Machine-learning estimates, not calculations

When the As_Si–Bi_Si center in 4H-SiC is calculated with ML-predicted DFT-HSE06, the binding energy (neutral pair from neutral constituents, isolated defects minus complex) is 1.33 eV.